Surrogate-model predictions for possibly hypothetical materials (not simulated directly):

When amorphous Y59La22Zr19 oxide is calculated with ML-r2SCAN with HSE06's shift (remark: a learned potential made the glass; this method failed a lab check), the predicted Tauc band gap is 5.23 eV. When amorphous Zr₀.₅₁Hf₀.₃₇Ta₀.₁₂O₂.₀₆ is calculated with ML-r2SCAN+rVV10 (remark: a learned potential made the glass), the formation energy E_f is -3.60 eV/atom. When Ca2La6MgZr3O18 [P21] is calculated with ML-r2SCAN meta-GGA (remark: without LO-TO splitting), the highest optical phonon frequency at Γ is 684 cm⁻¹. We ran ML-r2SCAN+rVV10 on cadmium metasilicate (CdSiO₃) [No. 11] (remark: without LO-TO splitting) and found that its highest optical phonon frequency at Γ is 1061 cm⁻¹.